Task: estimate the ML-r²SCAN+rVV10 result for non-crystalline 34.5Al$_{2}$O$_{3}$·59.2ZrO$_{2}$·6.3Ga$_{2}$O$_{3}$ (remark: a learned potential made the glass).
Answer: formation energy -3.3 eV/atom

Q: What does ML-r²SCAN+rVV10 give for amorphous B61Mg39 oxynitride with 38% N (remark: a learned potential made the glass)?
A: The formation energy is -2.0 eV/atom.

Q: What does ML-r²SCAN+rVV10 give for non-crystalline 73.3Nb$_{2}$O$_{5}$·17.1P$_{2}$O$_{5}$·9.5BaO (remark: a learned potential made the glass)?
A: The formation energy is -2.8 eV/atom.

Task: estimate the ML-r²SCAN+rVV10 result for non-crystalline 33.6In$_{2}$O$_{3}$·21Ta$_{2}$O$_{5}$·31.9GeO$_{2}$·13.4Ga$_{2}$O$_{3}$ (remark: a learned potential made the glass).
Answer: formation energy -2.2 eV/atom

Q: What does ML-r²SCAN+rVV10 give for non-crystalline 81GeO$_{2}$·13ZrO$_{2}$·6MgO (remark: a learned potential made the glass)?
A: The formation energy is -2.0 eV/atom.

Task: estimate the ML-r²SCAN+rVV10 result for non-crystalline 77.9ZnO·16.8SnO$_{2}$·5.3Ga$_{2}$O$_{3}$ (remark: a learned potential made the glass).
Answer: formation energy -1.6 eV/atom

Task: estimate the ML-r²SCAN+rVV10 result for non-crystalline Ba$_{23}$As$_{46}$Sb$_{31}$ (remark: a learned potential made the glass).
Answer: formation energy -0.5 eV/atom

Task: estimate the ML-r²SCAN+rVV10 result for amorphous Hf50H39C11 at 2.251 g/cm³ (remark: a learned potential made the glass).
Answer: formation energy -0.4 eV/atom

Q: What does ML-r²SCAN+rVV10 give for amorphous Al48Ta31Zr21 oxide (remark: a learned potential made the glass)?
A: The formation energy is -3.2 eV/atom.

Q: What does ML-r²SCAN+rVV10 give for non-crystalline WO$_{2.072}$N$_{0.619}$ (remark: a learned potential made the glass)?
A: The formation energy is -1.9 eV/atom.

Task: estimate the ML-DFT (r2SCAN) result for amorphous Ta49Hf45N6 (remark: a learned potential made the glass).
Answer: formation energy 0.0 eV/atom

Task: estimate the ML-r²SCAN+rVV10 result for non-crystalline 62.6Ta$_{2}$O$_{5}$·37.4TeO$_{2}$ (remark: a learned potential made the glass).
Answer: formation energy -2.6 eV/atom

Q: What does ML-r²SCAN+rVV10 give for non-crystalline 62GeO$_{2}$·22HfO$_{2}$·16ZrO$_{2}$ (remark: a learned potential made the glass)?
A: The formation energy is -2.4 eV/atom.

Q: What does ML-r²SCAN+rVV10 give for non-crystalline Si$_{0.63}$B$_{0.37}$O$_{1.459}$N$_{0.237}$ (remark: a learned potential made the glass)?
A: The formation energy is -2.5 eV/atom.

Q: What does ML-r²SCAN+rVV10 give for non-crystalline 67La$_{2}$O$_{3}$·33B$_{2}$O$_{3}$ (remark: a learned potential made the glass)?
A: The formation energy is -3.5 eV/atom.

Q: What does ML-r²SCAN+rVV10 give for non-crystalline 74.5SiO$_{2}$·19.1ZrO$_{2}$·6.4B$_{2}$O$_{3}$ (remark: a learned potential made the glass)?
A: The formation energy is -3.0 eV/atom.